Approximate values: calculated results with some random noise added.

Here the work of separation for SrO(100) (Fm-3m) on Cs$_2$ZrCl$_6$(100) (Fm-3m) is given by approximate r²SCAN+rVV10 as 0.05 J/m².
As for the ($\mathrm{H_{i}}$ + $\mathrm{N_{i}}$) complex in gallium mononitride, the binding energy (positive if they attract) (H_i(+1) + N_i(-1) → H_i–N_i(0)) with approximate hybrid DFT (HSE06) comes out at about 2.24 eV.
When N on O's site next to Sn on Hf's site in monoclinic HfO2 (P21/c) (remark: the host may rearrange around N_O–Sn_Hf(+5); N_O(+5) may not be converged) is treated with approximate DFT (r2SCAN), the binding energy (positive if they attract) (N_O(+5) + Sn_Hf(0) → N_O–Sn_Hf(+5)) is about -0.2 eV.
For the transition level above valence band (+1/-1) for $\mathrm{F_{O}}$ in orthorhombic hafnium dioxide (#29), the approximate DFT (r2SCAN) value is 4.5 eV.
With exchange and correlation described by approximate r²SCAN+rVV10 with HSE06 band edges, the electron barrier for Pt(111)/MgGa$_2$O$_4$(001) is about 2.37 eV.
The approximate r²SCAN+rVV10 with HSE06 band edges hole barrier for I4/m Nb5Se4(100) on F-43m CdSe(110) (remark: this method failed a lab check: a barrier's change between two metals on one substrate) is about 1.74 eV.
In the approximate DFT (r2SCAN) description of Sc_Ga or Sc_In at the In$_{0.25}$Ga$_{0.75}$As/GaAs(001) interface (0.78×10¹⁴ cm⁻²), the segregation energy (from the interior of GaAs) is -0.25 eV.
Our approximate DFT (r2SCAN) estimate of the lowest energy found relative to the nearest pair (charge +2, 4.98 Å apart) for Ti on Hf's site next to a vacancy of O in monoclinic HfO2 (P21/c) is about 0.42 eV.
The approximate DFT (r2SCAN) segregation energy per defect for the Cu Σ9(114) GB with interstitial S at site 1 is about -0.32 eV.
The hole barrier from the lower sheet into the upper that approximate r²SCAN+rVV10 with HSE06 band edges assigns to monolayer In2Se3-tet stacked on monolayer MgAl$_2$Se$_4$ (remark: this method failed a lab check: barrier for holes) is -0.3 eV.
In this work, the transition level above valence band (+1/0) for Mo on In's site next to Zn on In's site in bixbyite In2O3 (Ia-3) (remark: at or just beyond a band edge in HSE06) at the approximate DFT (r2SCAN) level is about 1.9 eV.
The lowest energy found relative to the nearest pair (charge +1, 4.57 Å apart) that approximate DFT (r2SCAN) assigns to the ($\mathrm{F_{O}}$ + $\mathrm{Mg_{Zn}}$) complex in zinc monoxide is 0.3 eV.
Within the approximate r²SCAN+rVV10 approximation, the work of separation for AuSn$_4$(001) (Ccce) on La$_2$O$_3$(0001) (P-3m1) (remark: this method failed a lab check: work of separation) takes the value about 0.4 J/m².
